an ML model of a dielectric-dependent hybrid + spin-orbit coupling predicts that β-AlIn0.5Ga0.5O3/β-Al1.5In0.5O3 on β-Ga2O3(010) (remark: this method failed a lab check) has a barrier height for electrons going from β-AlIn$_{0.5}$Ga$_{0.5}$O$_3$ to β-Al$_{1.5}$In$_{0.5}$O$_3$ of 0.8 eV.
an ML model of a dielectric-dependent hybrid + spin-orbit coupling gives a β-Al$_{0.75}$In$_{0.25}$GaO$_3$/β-(Al$_{0.625}$Ga$_{0.375}$)$_2$O$_3$ heterostructure, coherently strained to ($\bar{2}$01)-oriented β-Ga$_2$O$_3$ (remark: this method failed a lab check) a barrier height for electrons going from β-Al$_{0.75}$In$_{0.25}$GaO$_3$ to β-Al$_{1.25}$Ga$_{0.75}$O$_3$ of 0.5 eV.
an ML model of a dielectric-dependent hybrid + spin-orbit coupling predicts that a Ca$_{0.5}$Pb$_{0.5}$HfO$_3$/La$_{0.5}$Bi$_{0.5}$In$_{0.5}$Y$_{0.5}$O$_3$ heterostructure, coherently strained to (001)-oriented Sr$_{0.5}$Pb$_{0.5}$HfO$_3$ (remark: this method failed a lab check) has a barrier height for electrons going from Ca$_{0.5}$Pb$_{0.5}$HfO$_3$ to La$_{0.5}$Bi$_{0.5}$In$_{0.5}$Y$_{0.5}$O$_3$ of -0.5 eV.
an ML model of a dielectric-dependent hybrid + spin-orbit coupling predicts that a KTaO$_3$/Ca$_{0.5}$Pb$_{0.5}$SnO$_3$ heterostructure, coherently strained to (001)-oriented PbSnO$_3$ (remark: this method failed a lab check) has a barrier height for electrons going from KTaO$_3$ to Ca$_{0.5}$Pb$_{0.5}$SnO$_3$ of 0.2 eV.
an ML model of a dielectric-dependent hybrid + spin-orbit coupling gives a β-Al$_{0.5}$In$_{0.25}$Ga$_{1.25}$O$_3$/β-Al$_{0.5}$In$_{0.5}$GaO$_3$ heterostructure, coherently strained to (010)-oriented β-Al$_{1.5}$In$_{0.5}$O$_3$ (remark: this method failed a lab check) a barrier height for electrons going from β-Al$_{0.5}$In$_{0.25}$Ga$_{1.25}$O$_3$ to β-Al$_{0.5}$In$_{0.5}$GaO$_3$ of -0.3 eV.
an ML model of a dielectric-dependent hybrid + spin-orbit coupling gives NaTa0.25Sb0.75O3/KTaO3 on SrHfO3(001) (remark: this method failed a lab check) a barrier height for electrons going from NaTa$_{0.25}$Sb$_{0.75}$O$_3$ to KTaO$_3$ of 0.7 eV.
an ML model of a dielectric-dependent hybrid + spin-orbit coupling predicts that a Ca$_{0.5}$Pb$_{0.5}$SnO$_3$/SrGeS$_3$ heterostructure, coherently strained to (001)-oriented LaAlO$_3$ (remark: this method failed a lab check) has a barrier height for electrons going from Ca$_{0.5}$Pb$_{0.5}$SnO$_3$ to SrGeS$_3$ of -0.8 eV.
an ML model of a dielectric-dependent hybrid + spin-orbit coupling gives a β-Al$_{0.75}$In$_{0.5}$Ga$_{0.75}$O$_3$/β-AlGaO$_3$ heterostructure, coherently strained to ($\bar{2}$01)-oriented β-AlIn$_{0.5}$Ga$_{0.5}$O$_3$ (remark: this method failed a lab check) a barrier height for electrons going from β-Al$_{0.75}$In$_{0.5}$Ga$_{0.75}$O$_3$ to β-AlGaO$_3$ of 0.5 eV.
an ML model of a dielectric-dependent hybrid + spin-orbit coupling predicts that a LaAl$_{0.75}$Sc$_{0.25}$O$_3$/K$_{0.5}$Ag$_{0.5}$NbO$_3$ heterostructure, coherently strained to (001)-oriented GdScO$_3$ (remark: this method failed a lab check) has a barrier height for electrons going from LaAl$_{0.75}$Sc$_{0.25}$O$_3$ to K$_{0.5}$Ag$_{0.5}$NbO$_3$ of -3.0 eV.
an ML model of a dielectric-dependent hybrid + spin-orbit coupling predicts that Y0.5Bi0.5ScO3/LaScO3 on NdScO3(001) (remark: this method failed a lab check) has a barrier height for electrons going from Y$_{0.5}$Bi$_{0.5}$ScO$_3$ to LaScO$_3$ of 1.1 eV.
an ML model of a dielectric-dependent hybrid + spin-orbit coupling gives a LaAl$_{0.5}$Sc$_{0.5}$O$_3$/NaTa$_{0.75}$Nb$_{0.25}$O$_3$ heterostructure, coherently strained to (001)-oriented NaTa$_{0.75}$Nb$_{0.25}$O$_3$ (remark: this method failed a lab check) a barrier height for electrons going from LaAl$_{0.5}$Sc$_{0.5}$O$_3$ to NaTa$_{0.75}$Nb$_{0.25}$O$_3$ of -2.5 eV.
an ML model of a dielectric-dependent hybrid + spin-orbit coupling predicts that a β-(In$_{0.125}$Ga$_{0.875}$)$_2$O$_3$/β-Al$_{0.25}$In$_{0.25}$Ga$_{1.5}$O$_3$ heterostructure, coherently strained to (010)-oriented β-Al$_{0.75}$Ga$_{1.25}$O$_3$ (remark: this method failed a lab check) has a barrier height for electrons going from β-In$_{0.25}$Ga$_{1.75}$O$_3$ to β-Al$_{0.25}$In$_{0.25}$Ga$_{1.5}$O$_3$ of 0.2 eV.